Surrogate-model predictions

{"formula": "monoclinic HfO2", "sg": "P21/c", "case": "Ti on the Hf sublattice and Ni at an interstitial site on neighbouring sites", "xc": "ML-HSE06", "pair binding energy for a Fermi level at the host's own trapped hole's level [eV]": 0.23}
{"formula": "hafnon, HfSiO4", "case": "nearest-neighbor pair of zinc at a hafnium site and strontium in place of one silicon atom", "xc": "estimated HSE06", "pair binding energy (Sr_Si(+1) + Zn_Hf(0) → Sr_Si–Zn_Hf(+1)) [eV]": 2.18}